Machine-learning estimates, not calculations

Mobile interstitial Cd in the +2 charge state in 4H-SiC was studied in ML-predicted HSE06, where its migration barrier equals 1.4 eV.
Within surrogate HSE06, Ta on Hf's site next to interstitial Cr in monoclinic HfO2 is found to have a fixed-charge binding energy (q = -1) of 0.61 eV.
Arsenic on the aluminum site paired with a Be_Al substitution in α-Al2O3 (space group R-3c) was studied in surrogate HSE06, where its charge-conserving binding energy for As_Al(+2) + Be_Al(-1) → As_Al–Be_Al(+1) equals 1.23 eV.